A machine-learned model estimated all of the following values to approximate the stated functional; they are not calculations or measurements. Some random noise has been added.

The short answer is that the surrogate DFT-r2SCAN segregation energy (best interface site versus semiconductor bulk, negative values favour pile-up) for an interface between Mo (bcc) and Si(111) containing B at a site normally held by Si (remark: an idealized interface) is about -0.94 eV.
System: interstitial C at the interface that Si(110) forms with EuSi₂ (ThSi2 type) (remark: an idealized interface); functional: surrogate DFT-r2SCAN; interfacial segregation energy (energy at the preferred interface site, taking the semiconductor interior as zero): -2.98 eV.
Result for the Te_Si substitutional defect at an interface site in the Ca/Si(111) stack (remark: an idealized interface), surrogate DFT-r2SCAN level, interfacial segregation energy: about -1.7 eV.
The interface segregation energy (lowest-energy interface site minus semiconductor bulk site) that surrogate DFT-r2SCAN assigns to an interface between Ir and Si(111) containing the Ag interstitial (remark: an idealized interface) is -2.2 eV.
Next is substitutional P in the interfacial region of Ni₃Ge/Si(111) (remark: an idealized interface), where surrogate DFT-r2SCAN puts the segregation energy (negative when the best interface site is more stable than a site inside the semiconductor) at -0.79 eV.
The entry for an interstitial Co atom at the interface of Pt on Ge(111) (remark: an idealized interface) records the surrogate DFT-r2SCAN segregation energy (energy change on moving the dopant from inside the semiconductor to its most stable interface site) as about -1.8 eV.
